Surrogate-model predictions

formula, space group, system, method, remark, result
gallium nitride, -, (Sc(Ga) + I(N)) complex, ML-predicted HSE06, shallow levels aren't counted, transition level (2+/0) above Ev 2.91 eV
aluminum arsenide, -, (Cu(i) + Li(Al)) complex, estimated HSE06, shallow levels aren't counted, acceptor level (0/1−) above Ev 0.38 eV
rutile SnO2, P42/mnm, interstitial Be next to interstitial F, estimated HSE06, shallow levels aren't counted, double donor level (2+/1+) above Ev 0.03 eV
α-quartz SiO2, P3221, Sn on Si's site next to a vacancy of Si, ML-HSE06, shallow levels aren't counted, transition level (2−/4−) above Ev 5.72 eV
aluminum nitride, -, (Mn(Al) + Fe(Al)) complex, ML-predicted HSE06, shallow levels aren't counted, donor level (1+/0) above Ev 1.31 eV
hexagonal lanthanum oxide, P-3m1, (K(i) + Ti(La)) complex, surrogate HSE06, shallow levels aren't counted, double donor level (2+/1+) above Ev 3.76 eV
beta-silicon nitride, P63/m, (La(Si) + Al(Si)) complex, ML-predicted HSE06, shallow levels aren't counted, donor level (1+/0) above Ev 0.35 eV
silicon, -, (Cu(i) + S(Si)) complex, surrogate HSE06, shallow levels aren't counted, donor level (1+/0) above Ev 0.83 eV